- Y2IrPd3Ge4 in P-4m2, #115, (001)-oriented surface: ML-DFT-r2SCAN surface energy γ 1.4 J m⁻²
- La(001)–corundum-structured Al2O3(0001) interface: ML-r²SCAN+rVV10 (remark: this method failed a lab check) work of separation 1.7 J m⁻²
- Sc4TaC4 in C2/m, #12, (201)-oriented surface: ML-RPBE RPBE-calculated nitrogen adsorption energy ΔE_N* -1.9 eV
- AgMg(110)–diamond-structured C(111) interface: ML-r²SCAN+rVV10 (remark: this method failed a lab check) work of separation 1.0 J m⁻²